All values below are estimates from a machine-learned model of what the named method would give, not calculations or measurements. Some random noise has been added.

In ML-HSE06, the defect-defect binding energy associated with the nearest-neighbour pair of substitutional Zr on the Si site and Nb occupying one Si site in Si (remark: all defects neutral) is 2.3 eV.
With the ML-HSE06 functional, the neutral binding energy (referenced to the two isolated neutral defects, positive if pairing is favoured) for Mg occupying one Ge site in the first coordination shell of the Ru interstitial in Ge works out to 1.9 eV.
Applied to the nearest-neighbour pair of an extra N atom between lattice sites and a single W atom replacing Si in Si, ML-HSE06 gives the neutral-pair binding energy as 2.2 eV.
ML-HSE06 predicts the capture energy (drop in energy on adding one neutral interstitial to the neutral cluster) for the Ni_i defect trapped by a vacancy with four Sn on neighbouring lattice sites in germanium to be about 1.52 eV.
Evaluating the total cluster binding energy for a cluster of two Sn and one Se substituted next to a vacancy in silicon (remark: all defects neutral) with ML-HSE06 gives about 4.41 eV.
Checked the ML-HSE06 defect-pair binding energy (all species neutral, positive for attraction) for the S_i defect immediately neighbouring interstitial vanadium in SiGe, ordered as zinc blende (the real alloy is random) and got 0.8 eV.
The ML-HSE06 value of the pair binding strength (energy by which the neutral pair lies below its separate neutral constituents) for the S-on-Ge substitution as a nearest neighbour of an extra Co atom between lattice sites in germanium is 1.35 eV.
Density functional theory with ML-HSE06 puts the trap binding energy (last interstitial only, all species neutral, positive if trapped) for a vacant site bordered by three Ga in substitutional positions in silicon after capturing interstitial H at about 2.6 eV.
Q: What is the ML-HSE06 neutral-pair binding energy (positive when the pair is more stable than its separate neutral parts) for the nearest-neighbour configuration of a single Co interstitial and B at an interstitial site in Si (Fd-3m)? A: 2.2 eV.
Modelling a pair of adjacent defects in SiGe, ordered as zinc blende (the real alloy is random) comprising a single Fe atom replacing Ge and Sr substituting for Ge with ML-HSE06, one finds that the pair stabilization energy (energy saved by combining two neutral defects into a neutral complex) is 0.94 eV.
Turning to a cluster of three Se and one S substituted next to a vacancy in germanium, the ML-HSE06 total neutral-cluster binding energy amounts to about 8.79 eV.
We consider a pair of adjacent defects in Si (Fd-3m) comprising a substitutional Ag atom and the F_i defect, for which the ML-HSE06 pair binding strength (energy by which the neutral pair lies below its separate neutral constituents) is 1.44 eV.
For the neutral-pair binding energy of a pair of adjacent defects in SiGe (F-43m) comprising interstitial Pd and one H atom in place of a host Ge atom, ML-HSE06 yields 2.8 eV.
